Surrogate-model predictions

* P6/mmm TiB2(10-11) on P213 FeSi(110): ML-r2SCAN+rVV10 (remark: this method failed a lab check: work of separation) interfacial work of separation 3.28 J/m^2
* film of P63/mmc Be (0001) on Pm-3m TmMg (110): ML-r2SCAN+rVV10 interfacial work of separation 2.71 J/m^2